Predictions of a model fitted to DFT for known or invented materials:

Crystal; Symmetry; Case; Method; Remark; Result
triclinic MnAgO3; P-1; -; ML-HSE06 hybrid DFT; -; estimated E_gap 1.0 eV
stack with a mixed oxide of cerium (50%) and uranium (50%) between amorphous SiO2 and amorphous HfO2; -; -; ML-r2SCAN meta-GGA; "a learned potential made the glass; this method failed a lab check; the HfO2 is largely crystalline"; shift in threshold voltage -0.39 V
monoclinic NbSc2KS4; P2/c; (100) surface plane; ML-r2SCAN meta-GGA; -; work function Φ 2.0 eV
monoclinic TiVP2O8; P21/m; -; ML-r2SCAN+U; -; B_0 67 GPa